Surrogate-model predictions

ML-estimated DFT-HSE06 predicts that a carbon-on-nitrogen substitution adjacent to a lithium interstitial defect in aluminum nitride has an E_bind for Fermi energy at the valence band edge (positive means attraction) of -1.09 eV.
ML-predicted DFT-HSE06 gives Ge on In's site next to interstitial P in zinc-blende InP [F-43m] an E_bind for (Ge_In-Pᵢ) (q = +1) formed from Ge_In (q = +1) + Pᵢ (q = 0) (positive means attraction) of 0.5 eV.
ML-estimated DFT-HSE06 gives a beryllium-on-aluminum substitution adjacent to a lutetium-on-aluminum substitution in θ-aluminum oxide (remark: shallow levels aren't counted) an ε(0/−) − Ev of 1.21 eV.
surrogate DFT-HSE06 gives Ga on O's site next to interstitial F in monoclinic ZrO2 [P21/c] an E_bind for neutral pair from neutral constituents (positive means attraction) of 3.17 eV.
estimated DFT-HSE06 gives diffusion of interstitial boron in α-quartz germania (q=+1) a migration barrier of 1.31 eV.
ML-predicted DFT-HSE06 gives a sulfur-on-silicon substitution adjacent to a vanadium interstitial defect in 4H-silicon carbide [P6₃mc] (remark: shallow levels aren't counted) an ε(4+/3+) − Ev of 0.39 eV.
ML-DFT-HSE06 predicts that a lutetium-on-gallium substitution adjacent to a fluorine interstitial defect in gallium nitride has an E_bind for Fermi energy at the valence band edge (positive means attraction) of 0.49 eV.
ML-predicted DFT-HSE06 gives interstitial Co next to interstitial Cu in Cu2O [Pn-3m] an E_bind for (Coᵢ-Cuᵢ) (q = 0) formed from Coᵢ (q = 0) + Cuᵢ (q = 0) (positive means attraction) of 0.99 eV.
surrogate DFT-HSE06 gives an arsenic-on-selenium substitution adjacent to a nitrogen-on-selenium substitution in zinc selenide an E_bind for neutral pair from neutral constituents (positive means attraction) of 1.11 eV.
estimated DFT-HSE06 gives Sr on Zn's site next to a vacancy of O in wurtzite ZnO [P63mc] an E_bind for (Sr_Zn-Va_O) (q = 0) formed from Sr_Zn (q = 0) + Va_O (q = 0) (positive means attraction) of 0.25 eV.
ML-DFT-HSE06 predicts that an indium-on-gallium substitution adjacent to a strontium-on-gallium substitution in monoclinic gallium(III) oxide has an E_bind for neutral pair from neutral constituents (positive means attraction) of 0 eV.
ML-estimated DFT-r2SCAN predicts that the calcium–vacancy pair moving on the nitrogen sublattice in rock-salt zirconium nitride has a migration barrier of 3.77 eV.
estimated DFT-HSE06 gives a silver-on-hafnium substitution adjacent to an yttrium-on-zirconium substitution in HZO [Pc] (ordered alloy) (remark: shallow levels aren't counted) an ε(0/−) − Ev of 0.9 eV.
ML-estimated DFT-HSE06 predicts that a tungsten-on-hafnium substitution adjacent to a zirconium-on-hafnium substitution in hafnia [Pca2₁] has an E_bind for (W_Hf-Zr_Hf) (q = 0) formed from W_Hf (q = 0) + Zr_Hf (q = 0) (positive means attraction) of 0 eV.
ML-predicted DFT-HSE06 predicts that N migration by the interstitial mechanism in Si [Fd-3m] (diamond-cubic, charge 0) has a migration barrier of 1.08 eV.
surrogate DFT-HSE06 gives a silver-on-silicon substitution adjacent to a silicon antisite on the nitrogen site in beta-silicon nitride [P6₃/m] an E_bind for (Ag_Si-Si_N) (q = 0) formed from Ag_Si (q = -1) + Si_N (q = +1) (positive means attraction) of 4.79 eV.